Machine-learning estimates, not calculations

We ran ML-HSE06 on the interstitial Mn atom in the +2 charge state in GaP (zinc-blende) and found that its rate-limiting migration barrier is 0.87 eV.

We ran ML-r2SCAN on the Ca interstitial, q = +2 in YF3 (Pnma) (orthorhombic) and found that its migration barrier is 1.6 eV.

We ran ML-estimated r2SCAN on Cu_i [0] in hafnon, HfSiO4 and found that its migration energy is 0.17 eV.

When Al on interstitial sites with charge +1 in ZnS (F-43m) (zinc-blende) is calculated with surrogate r2SCAN, the migration energy is 1.04 eV.

When Ni on interstitial sites carrying total charge +3 in In2O3 (bixbyite) is calculated with ML-predicted r2SCAN, the long-range migration barrier is 1.12 eV.

When interstitial antimony diffusion in GeO2 (P42/mnm) (rutile, charge +1) is calculated with ML-HSE06, the migration enthalpy is 0.98 eV.

When Br migration by the interstitial mechanism in La2O3 (P-3m1) (hexagonal, charge -1) is calculated with ML-HSE06, the diffusion barrier is 0.86 eV.

We ran ML-HSE06 on interstitial N atoms in charge state -1 in rutile SnO2 and found that its activation energy for migration is 1.73 eV.

We ran surrogate r2SCAN on germanium migration by the vacancy mechanism in NiSi2 (Fm-3m) (fluorite-type, on Ni's site, paired with a vacancy of Ni) and found that its long-range migration barrier is 3.2 eV.

We ran ML-predicted r2SCAN on diffusing Ag interstitials carrying total charge +2 in Si2N2O (Cmc21) (orthorhombic) and found that its migration energy is 0.67 eV.

When the +2 state of Ca_Si with a neighbouring V_Si in SiC (P63mc) (4H) is calculated with estimated r2SCAN, the diffusion barrier is 4.63 eV.

We ran estimated HSE06 on Cl_O with a neighbouring V_O, q = +3 in garnet Y3Al5O12 and found that its activation energy for migration is 1.81 eV.

We ran ML-estimated r2SCAN on Na_int [+1] in ZrO2 (tetragonal) and found that its migration barrier is 1.97 eV.

When Mn migration by the interstitial mechanism in Al2O3 (C2/m) (θ-phase, charge +3) is calculated with surrogate HSE06, the migration barrier is 0.93 eV.

We ran ML-estimated r2SCAN on interstitial In atoms in the +1 charge state in polar orthorhombic HfO2 and found that its long-range migration barrier is 1.65 eV.

We ran surrogate HSE06 on Cr migration by the interstitial mechanism in CaF2 (Fm-3m) (fluorite-type, charge +3) and found that its diffusion barrier is 2.37 eV.

We ran surrogate r2SCAN on S atom at an interstitial site in the 0 charge state in bixbyite Sc2O3 and found that its migration energy is 1.43 eV.

We ran estimated r2SCAN on the -2 state of C(i) in silicon and found that its migration barrier is 0.68 eV.

We ran surrogate r2SCAN on the Pt interstitial with charge 0 in zinc-blende InP and found that its migration energy is 0.74 eV.

We ran surrogate HSE06 on Ge atom at an interstitial site, q = 0 in BAs (F-43m) (zinc-blende) and found that its energy barrier for diffusion (excluding formation) is 1.42 eV.

When interstitial N atoms [+1] in BeO (wurtzite) is calculated with ML-predicted r2SCAN, the hopping barrier for long-range diffusion is 1.75 eV.

When substitutional Zr on the C sublattice diffusing with a C vacancy, q = -2 in C (diamond-cubic) is calculated with estimated r2SCAN, the energy barrier for diffusion (excluding formation) is 8.94 eV.

When diffusing Hf interstitials in charge state +2 in WSe2 (bulk 2H) is calculated with ML-estimated r2SCAN, the migration barrier is 1.76 eV.

When the -1 state of interstitial N in wurtzite ZnO is calculated with ML-predicted r2SCAN, the migration enthalpy is 1.56 eV.